Estimates for ideal, clean interfaces

R-3m KYS2(10-14) on Fm-3m SnTe(110)
functional: estimated r2SCAN+rVV10
work of separation W_sep: 0.47 J/m²